# Properties predicted by machine learning for known or invented materials (not simulated directly)

- C6H14Cl5WN2O2 in No. 2: ML-r²SCAN+rVV10 estimated least direct gap 1.35 eV
- BaNb5O8 in No. 83: ML-r2SCAN interband ε2 (5 eV) 5.44
- BaSrZn8Se5S5 in No. 4: ML-r2SCAN density 4.71 g/cm³
- Sr2GeAs2 in No. 14: ML-r²SCAN+rVV10 net magnetic moment 0.000 μB per atom
- C9H6SeRu6O2 in C2/m: ML-r²SCAN+rVV10 shifted to the HSE06 gap birefringence at 589 nm 0.68
- Nb3In8Sn6Mo2 in No. 174: ML-r2SCAN interband ε2 (1.25 eV) 34.3
- GeOSe in No. 24: ML-r2SCAN hole polaron mass 1.50 m_e
- Si2IrPtRh in No. 4: ML-r2SCAN resistivity times mean free path along best axis 17.5 ×10⁻¹⁶ Ω m²
- Sr2AlSbSe5 in No. 36, temp. 300 K: ML-r²SCAN+rVV10 isochoric heat capacity 1.47 MJ/(m³ K)
- CsZr2P5O16 in No. 7: ML-r²SCAN+U hole mass (along c) 12.3 m_e
- Ca2Pd3Si in R-3m: ML-r2SCAN Poisson ratio 0.328
- Ni2Mn3O8 in No. 186: ML-r²SCAN+U Debye temperature of the mean phonon frequency 791 K
- Sc2NiRu in No. 123: ML-r2SCAN interband ε2 (1.25 eV) 23.8
- PbMn2F6 in No. 162: ML-r²SCAN+U bulk over shear modulus 3.50
- ordered PtGa0.75Al0.25 in No. 123: ML-r2SCAN permittivity at 633 nm (ε1) -2.5
- Cs6CuSb4P14Ir in Pm: ML-r²SCAN + SOC valence spin splitting coefficient α 0.1000 eV Å
- Zr2Ti14Be8Co16Re7Os in No. 174: ML-r2SCAN least unscreened plasma energy over polarisations 1.46 eV
- CsScSnBr6 in No. 149: ML-r²SCAN+rVV10 distance to the next conduction band 0.01 eV
- MnGeF4 in P-1: ML-r²SCAN+U shifted to the HSE06 gap birefringence at long wavelengths 0.055
- YCu3Sc4S12 in No. 204, temp. 300 K: ML-r²SCAN+U lattice thermal conductivity in 100 nm grains 1.74 W/(m K)
- Ba2SrSnO4 in No. 148: ML-r²SCAN shifted to the HSE06 gap birefringence at 589 nm 0.056
- RhRuS3F in P-1, at 300 K: ML-r2SCAN lattice thermal conductivity in 100 nm grains 10.8 W/(m K)
- BaMgRhGa2 in No. 2: ML-r2SCAN mean interband ε2 from 800 to 2500 nm 28.1
- Ni4Mo3Rh in Fmm2: ML-r2SCAN resistivity times mean free path 11.4 ×10⁻¹⁶ Ω m²